monolayer PdS2 on TiTe2 by ML-r2SCAN+rVV10 with HSE06 band edges (remark: this method failed a lab check) → electron injection barrier 0.97 eV
1L HfSe2 contacted by 1T-TaS2 by ML-r2SCAN+rVV10 with HSE06 band edges (remark: this method failed a lab check) → electron injection barrier 0.46 eV
1L phosphorene contacted by Ta2Se by ML-r2SCAN+rVV10 with HSE06 band edges (remark: this method failed a lab check) → electron injection barrier 0.31 eV
1L MoS2 contacted by Bi (01-12) by ML-r2SCAN+rVV10 with HSE06 band edges (remark: this method failed a lab check) → electron injection barrier 0.35 eV
1L PtTe2 contacted by Rh (111) by ML-r2SCAN+rVV10 with HSE06 band edges (remark: this method failed a lab check) → electron injection barrier 1.06 eV
monolayer ZrSe2 on Co(0001) by ML-r2SCAN+rVV10 with HSE06 band edges (remark: this method failed a lab check) → electron injection barrier 0.27 eV
1L MoSi2N4 contacted by TaC (100) by ML-r2SCAN+rVV10 with HSE06 band edges (remark: this method failed a lab check) → electron injection barrier 0.01 eV
1L HfSe2 contacted by Cu (111) by ML-r2SCAN+rVV10 with HSE06 band edges (remark: this method failed a lab check) → electron injection barrier 0.17 eV